* melt-quenched amorphous Sn25Ge19Te21Se35 (at.%): ML-r²SCAN+rVV10 (remark: a learned potential made the glass) tensile modulus 23.9 GPa
* amorphous Al76Ca16Se8 oxide: ML-r²SCAN+rVV10 (remark: a learned potential made the glass) tensile modulus 121 GPa
* melt-quenched amorphous Ni49B31P20 (at.%): ML-r2SCAN (remark: a learned potential made the glass; the modulus is about 15% above a fully relaxed glass's) tensile modulus 150 GPa
* melt-quenched amorphous Ta18Ge8Te65S9 (at.%): ML-r²SCAN+rVV10 (remark: a learned potential made the glass) tensile modulus 25.3 GPa
* melt-quenched amorphous B54C27H19 (mass density 2.203 g cm⁻³): ML-r²SCAN+rVV10 (remark: a learned potential made the glass) tensile modulus 263 GPa
* amorphous Co51Fe27B18Ga4: ML-r2SCAN (remark: a learned potential made the glass; the modulus is about 15% above a fully relaxed glass's) tensile modulus 170 GPa
* melt-quenched amorphous (SiO2)0.758(P2O5)0.124(B2O3)0.118: ML-r²SCAN+rVV10 (remark: a learned potential made the glass) tensile modulus 53 GPa
* melt-quenched amorphous Si17Te59Se24 (at.%): ML-r²SCAN+rVV10 (remark: a learned potential made the glass) tensile modulus 15.5 GPa